| Compound | Symmetry | System | Theory | Remark | Transition level above valence band (0/-1) [eV] |
|---|---|---|---|---|---|
| AlInP₂ | R3m | P self-interstitial (Pᵢ) | ML-DFT-HSE06 | further charges may be stable | 1.20 |
| CaSrO₂ | I4₁/amd | Li atom occupying a Sr lattice site (Li_Sr) | ML-r2SCAN with HSE06 band edges | further charges may be stable | 0.91 |
| Sr4CaO5 | I4/m | Li on Ca's site | ML-DD-RSH-CAM | further charges may be stable | 1.90 |
| TaCu₃Te₄ | P4̄3m | N atom occupying a Te lattice site (N_Te) | ML-r2SCAN+rVV10 with HSE06 band edges | further charges may be stable | 0.18 |